These calculated values have been blurred a little, so none is exact

Within approximate HSE06, the N_O-Li_i complex in wurtzite ZnO (space group P63mc) is found to have an energy released by the reaction N_O(-1) + Li_i(+1) → N_O–Li_i(0) of 0.59 eV.
Within approximate r2SCAN, interstitially diffusing Mo with charge +2 in wurtzite GaN (unpaired electrons: 2) is found to have a diffusion barrier (within the (0 0 1) plane) of 1.4 eV.
Within approximate HSE06, Pd atom at an interstitial site, q = +2 in θ-Al2O3 is found to have a migration barrier (along [0 1 0]) of 1.68 eV.
Within approximate HSE06, sulfur at a nitrogen site next to titanium at an aluminum site in wurtzite AlN (space group P63mc) is found to have a neutral-state association energy of 1.98 eV.
A fluorine interstitial paired with a F_i interstitial in bixbyite In2O3 was studied in approximate HSE06 (remark: F_i–F_i can rearrange into a lower defect; F_i can rearrange into a lower defect), where its Fermi-level-dependent binding energy at mid-gap equals -0.46 eV.
Within approximate HSE06, interstitial F next to interstitial H in monoclinic HfO2 (remark: F_i–H_i can rearrange into a lower defect; the host may rearrange around F_i(0); F_i can rearrange into a lower defect) is found to have a binding energy (positive if they attract) (F_i(0) + H_i(+1) → F_i–H_i(+1)) of 0.16 eV.
Within approximate HSE06, Se(P) diffusing via V(P) with charge +2 in InP (space group F-43m) (zinc-blende) (remark: The guest and the vacancy have formal charges of one sign, so they may repel, and be kept together only by the definition) is found to have a rate-limiting migration barrier (in all three dimensions) of 2.35 eV.
A C atom occupying a Si site next to Zn substituting for Si in silicon was studied in approximate HSE06, where its neutral binding energy equals 0.41 eV.
An empty Si lattice site with Sn at a site normally held by Si as its nearest neighbour in α-quartz SiO2 was studied in approximate HSE06 (remark: Sn_Si–v_Si(0) may not be converged; Sn_Si–v_Si(-1) can rearrange into a lower defect; Sn_Si–v_Si can rearrange into a lower defect), where its transition level above valence band (0/-1) equals 2.87 eV.
Within approximate HSE06, a vacant O site in Si2N2O (space group Cmc21) is found to have a transition level above valence band (-1/-2) of 6.52 eV.
Within approximate HSE06, the 0 state of the Ti interstitial in C (diamond-cubic) is found to have a migration energy (in all three dimensions) of 1.89 eV.
Within approximate HSE06, the nearest-neighbour pair of the Sc monovacancy and H at an interstitial site in cubic Sc2O3 is found to have an energy released by the reaction v_Sc(-3) + H_i(-1) → v_Sc–H_i(-4) of -0.41 eV.